Estimates for ideal, clean interfaces

crystal, method, remark, result
I4/mcm Ta2Ni(110) on R-3c AlF3(10-11), surrogate r2SCAN+rVV10, this method failed a lab check: work of separation, work of interfacial separation 1.79 J/m²
Pm-3m Cu3Au(111) on Fd-3m LaPt2(111), surrogate r2SCAN+rVV10, -, work of interfacial separation 2.99 J/m²
Ni3C (10-14)/YPt3 (110) interface, surrogate r2SCAN+rVV10, -, work of interfacial separation 4.05 J/m²
P63/mmc Ru(0001) on Pm-3m ZrIr3(111), surrogate r2SCAN+rVV10, -, work of interfacial separation 5.95 J/m²
Pm-3m FeCo(110) on Fddd Ag2SeO4(011), surrogate r2SCAN+rVV10, this method failed a lab check: work of separation, work of interfacial separation 2.45 J/m²
Fm-3m Al(111) on P4/mmm FePt(100), surrogate r2SCAN+rVV10, -, work of interfacial separation 4.65 J/m²
YP (100)/Si (111) interface, surrogate r2SCAN+rVV10, this method failed a lab check: work of separation, work of interfacial separation 1.36 J/m²
Pt3Si (11-1)/Mo3Si (110) interface, surrogate r2SCAN+rVV10, -, work of interfacial separation 4.83 J/m²
Cmcm YGe(001) on R3m NiS(11-20), surrogate r2SCAN+rVV10, -, work of interfacial separation 2.25 J/m²
V (100)/PdGa (100) interface, surrogate r2SCAN+rVV10, -, work of interfacial separation 3.51 J/m²
Ti (0001)–MoO3 (100) interface, surrogate r2SCAN+rVV10, this method failed a lab check: a work of adhesion's change between two substrates, work of separation (WoS) 4.89 J/m²
Zn (0001)–B-terminated TiB2 (0001) interface, surrogate r2SCAN+rVV10, "this method has passed no lab check, and failed one on pairs that react", work of separation (WoS) 2.53 J/m²
P-3m1 Sb2Te(0001) on Pbcn AlTaO4(010), surrogate r2SCAN+rVV10, this method failed a lab check: work of separation, work of interfacial separation 0.34 J/m²
Fe (110)/Ti3InN (100) interface, surrogate r2SCAN+rVV10, -, work of interfacial separation 4.13 J/m²
Ca (001)–LiTaO3 (11−20) interface, surrogate r2SCAN+rVV10, this method failed a lab check: a work of adhesion's change between two substrates, work of separation (WoS) 1.59 J/m²
Pm-3m Ti3AlC(100) on P-3m1 HfTe2(0001), surrogate r2SCAN+rVV10, -, work of interfacial separation 1 J/m²
Ti2AlN (0001)/Bi4Te3 (01-15) interface, surrogate r2SCAN+rVV10, this method failed a lab check: work of separation, work of interfacial separation 2.73 J/m²
VP (10-10)/TaB (001) interface, surrogate r2SCAN+rVV10, -, work of interfacial separation 3.12 J/m²
Pm-3m YZn(110) on Pnma BaCl2(001), surrogate r2SCAN+rVV10, this method failed a lab check: work of separation, work of interfacial separation 0.68 J/m²
AuZn (100)/ZnSb (001) interface, surrogate r2SCAN+rVV10, this method failed a lab check: work of separation, work of interfacial separation 1.27 J/m²
LuPd (110)/ZnFe2O4 (110) interface, surrogate r2SCAN+rVV10, this method failed a lab check: work of separation, work of interfacial separation 3 J/m²
AlB2 (10-11)/As2Te3 (100) interface, surrogate r2SCAN+rVV10, this method failed a lab check: work of separation, work of interfacial separation 0.42 J/m²
Pd2Si (10-10)/SnSe (010) (Cmcm) interface, surrogate r2SCAN+rVV10, this method failed a lab check: work of separation, work of interfacial separation 1.2 J/m²
Fm-3m Cu(111) on Fm-3m Li2Te(111), surrogate r2SCAN+rVV10, this method failed a lab check: work of separation, work of interfacial separation 0.8 J/m²
Pa-3 PdAs2(110) on I-42d CdSnP2(110), surrogate r2SCAN+rVV10, this method failed a lab check: work of separation, work of interfacial separation 1.33 J/m²
KAs (010)/ZnCl2 (010) interface, surrogate r2SCAN+rVV10, -, work of interfacial separation 0.81 J/m²
Cmcm ZrSi(010) on Fd-3m LaNi2(111), surrogate r2SCAN+rVV10, -, work of interfacial separation 2.39 J/m²
Th (100)/TbMg (100) interface, surrogate r2SCAN+rVV10, -, work of interfacial separation 2.04 J/m²
RuB2 (110)/Zr2InN (0001) interface, surrogate r2SCAN+rVV10, -, work of interfacial separation 5.29 J/m²
I4/mmm TaNi2(110) on I4/mmm OsAl2(001), surrogate r2SCAN+rVV10, this method failed a lab check: work of separation, work of interfacial separation 3.82 J/m²
PtIn2 (111)/V3B2 (110) interface, surrogate r2SCAN+rVV10, -, work of interfacial separation 2.97 J/m²
Pt2Ge (10-10)/Mo3Te4 (11-20) interface, surrogate r2SCAN+rVV10, -, work of interfacial separation 1.28 J/m²